| crystal | functional | remark | work of separation [J/m^2] |
|---|---|---|---|
| Ti₈C₅(011̄2)/Pm(0001) interface | ML-r²SCAN+rVV10 | this method failed a lab check | 2.63 |
| TaB₂(101̄2)/MoSe₂(0001) interface | ML-r²SCAN+rVV10 | this method failed a lab check | 1.29 |
| Fm-3m Pd(100) on R32 Ni3S2(10-11) | ML-r²SCAN+rVV10 | this method failed a lab check | 2.53 |
| ZrN(100)/CuInO₂(011̄2) interface | ML-r²SCAN+rVV10 | this method failed a lab check | 1.85 |
| fcc Co(100)/AuZn(110) interface, fit 4 | ML-r²SCAN+rVV10 | this method failed a lab check | 3.14 |
| I4/mcm Ir3Si(001) on Cmce Ba2PdF6(100) | ML-r²SCAN+rVV10 | this method failed a lab check | 0.95 |
| Ta₃N₅(001)/tetragonal ZrO₂(101) interface | ML-r²SCAN+rVV10 | this method failed a lab check | 2.06 |
| Ta₂C(0001)/Nb₂O₅(100) interface | ML-r²SCAN+rVV10 | this method failed a lab check | 3.62 |
| Pm-3m SrMg(111) on Fm-3m Th(111) | ML-r²SCAN+rVV10 | this method failed a lab check | 1.53 |
| RuAl(110)/La₃TaO₇(001) interface | ML-r²SCAN+rVV10 | this method failed a lab check | 1.53 |
| TiO₂(112) [I4₁/amd]/hexagonal CdSe(101̄0) interface | ML-r²SCAN+rVV10 | this method failed a lab check | 0.37 |
| Pd₇Se₄(010)/NbO₂(100) interface | ML-r²SCAN+rVV10 | this method failed a lab check | 1.23 |
| P-3m1 SiTe2(0001) on P2/c InTaO4(010) | ML-r²SCAN+rVV10 | this method failed a lab check | 0.41 |
| GaS(0001)/TiGe₂(001) interface, fit 3 | ML-r²SCAN+rVV10 | this method failed a lab check | 0.41 |
| Ba₂NF(011̄2)/SrN₆(011) interface | ML-r²SCAN+rVV10 | this method failed a lab check | 0.45 |
| Y₂O₃(110)/Rb₂S(111) interface | ML-r²SCAN+rVV10 | this method failed a lab check | 0.65 |